# Neural-network predictions for known or invented materials

Tl(0001)/Y2Si2O7(110)
functional: ML-r2SCAN+rVV10 with HSE06 band edges
n-type Schottky barrier: 2.32 eV

CuZn(110) on TiO2-ended SrTiO3(001) (cubic perovskite structure)
functional: ML-r2SCAN+rVV10 with HSE06 band edges
n-type Schottky barrier: 0.30 eV

Au(001)/SnO2(101)
functional: ML-r2SCAN+rVV10 with HSE06 band edges
n-type Schottky barrier: 0.11 eV

Hf(0001) on LaOCl(001) (matlockite structure)
functional: ML-r2SCAN+rVV10 with HSE06 band edges
n-type Schottky barrier: 1.16 eV